Estimated by a model fitted to DFT

## monoclinic HfO2 (P21/c), F on O's site next to interstitial vanadium (V, which isn't a vacancy)
ML-HSE06 hybrid DFT results
remark: shallow levels aren't counted
E(1+/0) - E_VBM: 4.54 eV